The following values are all machine-learning estimates of the named functional's results, rather than calculations or measurements. Some random noise has been added.

Turning to interstitial C next to interstitial Cr in diamond-cubic Ge (Fd-3m), the ML-estimated HSE06 binding energy (positive if they attract) (between neutral defects) amounts to 2.2 eV.
ML-estimated r2SCAN puts the segregation energy per dopant atom for the P_Si substitutional defect at an interface site in the NbAu₂/Si(111) stack (remark: an idealized interface) at -1.0 eV.
When vanadium at an interstitial site complexed with Cu at an interstitial site in zinc-blende Si₀.₅Ge₀.₅ (F4̄3m, no. 216, compositionally ordered alloy) is treated with ML-estimated HSE06, the E_bind (isolated defects minus complex) for neutral pair from neutral constituents is 0.7 eV.
According to ML-estimated HSE06, the pair binding energy for monolayer WSe₂ containing Bi at a site normally held by Se and an extra W atom on the monolayer as nearest neighbours (remark: all defects neutral) equals 0.9 eV.
The segregation energy (energy change on moving the dopant from inside the semiconductor to its most stable interface site) obtained with ML-estimated r2SCAN for Ag at an interstitial site located at the Si(111)/Al boundary (remark: an idealized interface) is about -2.9 eV.
Based on ML-estimated HSE06, the pair binding energy (> 0 is attractive) for neutral pair from neutral constituents for Ca on Si's site next to Nb on Si's site in diamond cubic Si (Fd-3m) is estimated at 3.4 eV.
The pair binding energy (neutral pair from neutral constituents, > 0 is attractive) obtained with ML-estimated HSE06 for a defect pair of interstitial Ag and Sr substituting for In (Ag(i)–Sr(In)) in InGaZnO4 (P2/m, atomically ordered alloy) is 2.70 eV.
ML-estimated HSE06 binding energy (positive if they attract) (between neutral defects) for Mg on Si's site next to Sb on Ge's site in zinc-blende SiGe (F-43m, an ordered alloy): about 1.9 eV.
The ML-estimated r2SCAN+rVV10 value of the relaxed interfacial work of separation for an overlayer of Ga(010) on ZrC(001) (rock salt type) with 8.0 atoms/nm² of P at the buried interface (remark: this method has passed no lab check, and failed one on pairs that react) is about 0.86 J m-2.
Checked the ML-estimated r2SCAN bulk-to-interface segregation energy for the P_Si substitutional defect at the buried interface of Ta₂AlC (MAX phase)-covered Si(111) (remark: an idealized interface) and got about -1.2 eV.
For the segregation energy (negative when the best interface site is more stable than a site inside the semiconductor) for a single Cl interstitial at the interface between PdSi and Si(110) (remark: an idealized interface), the ML-estimated r2SCAN value is about -2.5 eV.
ML-estimated HSE06 puts the E_bind (positive = bound) for neutral defects for a Hf-vacancy complex (VSi–HfSi) in diamond cubic silicon (Fd-3m) at 2.96 eV.
In this work, the segregation energy for a substitutional Sb atom at the interface that SiGe(001) forms with EuSi₂ (remark: an idealized interface) at the ML-estimated r2SCAN level is -0.9 eV.
Method: ML-estimated r2SCAN; property: impurity-modified work of separation; structure: the interface between Al(111) and HfO₂(001) (tetragonal zirconia structure) containing 11.0 F atoms per square nanometre (remark: not checked against measurements); value: 1.3 J m-2.
The short answer is that the ML-estimated HSE06 E_bind (neutral defects, positive means attraction) for an interstitial F atom next to an interstitial Ru atom in cubic diamond (C) is about 4.7 eV.
